{"formula": "ScZrHfRbO₆", "sg": "#162", "case": "rubidium-site calcium (Ca_Rb)", "xc": "ML-r2SCAN with HSE06 band edges", "remark": "further charges may be stable", "(0/1-) level relative to the valence band maximum [eV]": 5.45}
{"formula": "CuZnSiO₄", "sg": "#8", "xc": "ML-HSE06", "estimated band-gap energy [eV]": 3.82}
{"formula": "NdCsTe₂", "sg": "#31", "xc": "ML-r2SCAN+rVV10", "remark": "without LO-TO splitting", "highest-frequency Γ mode without LO–TO splitting [cm⁻¹]": 147}
{"formula": "Sr9CaAl2Ga3P11", "sg": "P-1", "xc": "ML-r2SCAN+rVV10", "G [GPa]": 35.2}
{"formula": "TiO₂-Ta₂O₅-WO₃ glass (molar ratio 80.4:8.7:10.9)", "xc": "ML-r2SCAN+rVV10", "remark": "a learned potential made the glass", "modulus of elasticity in tension [GPa]": 102}
{"formula": "HfW₂(100)/barium tungstate (001) Schottky contact", "xc": "ML-r2SCAN+rVV10 with HSE06 band edges", "remark": "this method failed a lab check", "Schottky barrier height for electrons [eV]": 1.39}
{"formula": "AlN (aluminum nitride)", "sg": "#186", "case": "aluminum on the nitrogen site (Al_N)", "xc": "ML-HSE06", "remark": "further charges may be stable", "(1+/0) level relative to the valence band maximum [eV]": 3.66}
{"formula": "Ti₃O₃N₂ (1 1 0)", "sg": "#46", "xc": "ML-r2SCAN", "surface energy per unit area [J/m^2]": 0.98}